Rough figures, taken from calculations and perturbed at random

Formula & Space group & Case & Functional & Remark & Result \\
\hline
4H-silicon carbide & - & arsenic on the silicon site adjacent to gallium on the silicon site (As(Si)–Ga(Si)) & approximate HSE & - & binding energy (positive if they attract) (Fermi level at mid-gap) 0.67 eV \\
Al2O3 & R-3c & Pt migration by the interstitial mechanism, corundum, charge +2, unpaired electrons: 2 & approximate r²SCAN & If the spin changes on the way, to 0 unpaired electrons, the barrier in r2SCAN could be as low as 1.50 eV; If the spin changes on the way, to 0 unpaired electrons, the barrier in HSE06 could be as low as 1.47 eV & migration barrier (in all three dimensions) 2.29 eV \\